Predictions of a model fitted to DFT for known or invented materials:

With ML-r2SCAN+rVV10, we obtain for cubic AlSiPoRu$_2$ [Fm$\bar{3}$m] an estimated band-gap energy of 0.00 eV.

Calculations on a stack of two MnC₄H₂O₄(H₂O)₂ monolayers with ML-r2SCAN+rVV10 (remark: this method failed a lab check) yield an energy per unit area required to separate the layers of 0.483 J/m2.

With ML-r2SCAN+rVV10, we obtain for amorphous In72La20Zr8 oxide (remark: a learned potential made the glass) an energy of formation of -2.35 eV atom⁻¹.

Calculations on Ti3Cu4 on AlN(000-1) with ML-r2SCAN with HSE06 band edges (remark: this method failed a lab check) yield an n-type SBH of 1.67 eV.

With ML-r2SCAN+rVV10 with HSE06 band edges, we obtain for rutile-type iridium oxide (110) on top of layered hexagonal MgMoN$_2$(10$\bar{1}$0), coincidence cell 2 (remark: this method failed a lab check) an n-type SBH of 1.58 eV.

Calculations on monoclinic potassium lithium tungstate [Cc] with ML-HSE06 hybrid DFT yield an estimated band-gap energy of 6.69 eV.

Calculations on orthorhombic Ac$_3$BiSc$_2$S$_6$ [Cmc2$_1$] with ML-DD-RSH-CAM with spin-orbit coupling yield an estimated band-gap energy of 1.02 eV.

Calculations on ZrRuPtIn [I-4m2] with ML-r2SCAN meta-GGA yield an estimated band-gap energy of 0.00 eV.

Calculations on the (100) triclinic Ga$_3$FeSnSb$_2$Te surface [P$\bar{1}$] with ML-r2SCAN+rVV10 yield a surface energy γ of 0.61 J/m2.

Calculations on the (10$\bar{2}$) monoclinic Na$_2$Zn$_2$O$_3$ surface [P2$_1$/c] with ML-r2SCAN meta-GGA yield a surface energy γ of 0.75 J/m2.

Calculations on cubic MgTiPt$_4$ [F$\bar{4}$3m] with ML-r2SCAN meta-GGA yield a shear modulus μ of 80 GPa.

Calculations on triclinic Sr$_4$Hf$_2$Mg$_2$V$_2$O$_{15}$ [P$\bar{1}$] with ML-r2SCAN meta-GGA (remark: without LO-TO splitting) yield a highest Γ-point phonon frequency of 861 cm^-1.

Calculations on melt-quenched amorphous Sn$_{45}$Al$_{31}$Zr$_{15}$Se$_9$ with ML-r2SCAN meta-GGA (remark: a learned potential made the glass) yield an ε(0) of 19.8.

Calculations on BeCu on SiGe(110) with ML-r2SCAN meta-GGA yield an areal energy density of the interface of 1.18 J/m2.

Calculations on hexagonal AuSn(10$\bar{1}$0) on top of cubic gallium antimonide (110) with ML-r2SCAN+rVV10 with HSE06 band edges (remark: this method failed a lab check) yield an n-type SBH of 0.62 eV.

Calculations on Y5Ge3 on Ga2AsSb(110) with ML-r2SCAN with HSE06 band edges (remark: this method failed a lab check) yield an n-type SBH of 0.02 eV.